| Formula | Symmetry | Functional | Electron effective mass along the c axis [m₀] |
|---|---|---|---|
| PuMnCl₆ | C2/m | ML-r²SCAN+U | 6 |
| MoMgO₄ | C2/m | ML-r²SCAN+U | 5 |
| HoGaCoBr8 | R-3 | ML-r²SCAN+rVV10 | 18 |
| Sr₆N₃Br₂Cl | P-3m1 | ML-r²SCAN+rVV10 | 0.7 |
| Th₂CsSb₃ | P2₁/m | ML-r²SCAN+rVV10 | 0.8 |
| Ag₃Ga₂P₃O₁₂ | P2₁/m | ML-r2SCAN meta-GGA | 0.4 |
| Cu17Ba7O24 | Pmm2 | ML-r2SCAN meta-GGA | 10 |
| BiAlSeS2 | P21/m | ML-r²SCAN+rVV10 | 1.1 |
| SbGaSe₄ | P-42c | ML-r²SCAN+rVV10 | 0.4 |
| Li4Lu4Pt2O9 | P21 | ML-r2SCAN meta-GGA | 5 |
| MnC₄N₃H₅Br₂ | P2₁/m | ML-r²SCAN+rVV10 | 5 |
| CaSi₄O₉ | Pnna | ML-r2SCAN meta-GGA | 0.5 |
| FeRuCuO₄ | Imma | ML-r²SCAN+U | 3 |
| P₆H₄N₂O | P2₁/c | ML-r²SCAN+rVV10 | 1.7 |
| NbLi₅P₂S₄Cl₁₂ | R-3m | ML-r²SCAN+rVV10 | 5 |
| TaAg₃I₂F₆ | C2/m | ML-r2SCAN meta-GGA | 0.5 |
| Ca2SeBr2 | P-3m1 | ML-r²SCAN+rVV10 | 1.6 |
| Ba4Nb2O9 | P63/m | ML-r2SCAN meta-GGA | 1.8 |
| SnIn₂Na₂S₆ | Fdd2 | ML-r2SCAN meta-GGA | 0.4 |
| HgBeS2 | Pna21 | ML-r²SCAN+rVV10 | 0.3 |
| MnH₄V₂O₄ | Pmn2₁ | ML-r2SCAN meta-GGA | 7 |
| CaHgTi₂O₆ | R-3 | ML-r2SCAN meta-GGA | 2.2 |
| LiAg₃S₂ | R-3m | ML-r²SCAN+rVV10 | 0.4 |
| AlCrTaO6 | P42nm | ML-r²SCAN+U | 6 |